{"formula": "AgMg(110) bonded to C-terminated MoC(0001) (tungsten carbide type)", "xc": "ML-r2SCAN+rVV10", "remark": "this method failed a lab check", "work of separation [J/m²]": 3.76}
{"formula": "Ni(001) bonded to Mo2C(110) (ζ-Fe2N type)", "xc": "ML-r2SCAN+rVV10", "remark": "this method failed a lab check", "work of separation [J/m²]": 4.41}
{"formula": "Rh(001) bonded to Ta2O5(100) (B-type pentoxide type)", "xc": "ML-r2SCAN+rVV10", "remark": "this method failed a lab check", "work of separation [J/m²]": 1.55}
{"formula": "Cr(110) on LaOCl(001) (matlockite structure)", "xc": "ML-r2SCAN+rVV10", "remark": "this method failed a lab check", "work of separation [J/m²]": 0.74}
{"formula": "Pd(001) bonded to MgTiO3(0001) (ilmenite type)", "xc": "ML-r2SCAN+rVV10", "remark": "this method failed a lab check", "work of separation [J/m²]": 1.04}
{"formula": "Ag(111) bonded to Mg-terminated MgB2(0001) (aluminium diboride type)", "xc": "ML-r2SCAN+rVV10", "remark": "this method failed a lab check", "work of separation [J/m²]": 2.23}
{"formula": "Be(0001) bonded to Mo2C(111) (ζ-Fe2N type)", "xc": "ML-r2SCAN+rVV10", "remark": "this method failed a lab check", "work of separation [J/m²]": 3.19}
{"formula": "Os(0001) on B-ended MgB2(10−14) (aluminium diboride structure)", "xc": "ML-r2SCAN+rVV10", "remark": "this method failed a lab check", "work of separation [J/m²]": 3.56}
{"formula": "RuAl(110) on MoO2(010) (tugarinovite structure)", "xc": "ML-r2SCAN+rVV10", "remark": "this method failed a lab check", "work of separation [J/m²]": 2.11}
{"formula": "Fe(110) on OsO2(101) (rutile structure)", "xc": "ML-r2SCAN+rVV10", "remark": "this method failed a lab check", "work of separation [J/m²]": 3.57}
{"formula": "Fe(110) bonded to YAlO3(100) (orthorhombic perovskite type)", "xc": "ML-r2SCAN+rVV10", "remark": "this method failed a lab check", "work of separation [J/m²]": 1.74}
{"formula": "Pd(001) bonded to BeO(11−20) (wurtzite type)", "xc": "ML-r2SCAN+rVV10", "remark": "this method failed a lab check", "work of separation [J/m²]": 0.91}
{"formula": "Mg(0001) bonded to Ga2O3(100) (β-gallia structure)", "xc": "ML-r2SCAN+rVV10", "remark": "this method failed a lab check", "work of separation [J/m²]": 0.90}
{"formula": "Au(111) bonded to Li3PO4(010) (lithiophosphate type)", "xc": "ML-r2SCAN+rVV10", "remark": "this method failed a lab check", "work of separation [J/m²]": 0.54}
{"formula": "Os(0001) bonded to Li2O(110) (antifluorite type)", "xc": "ML-r2SCAN+rVV10", "remark": "this method failed a lab check", "work of separation [J/m²]": 1.28}
{"formula": "Os(0001) bonded to Nb2C(01−11) (anti-CdI2 type)", "xc": "ML-r2SCAN+rVV10", "remark": "this method failed a lab check", "work of separation [J/m²]": 4.80}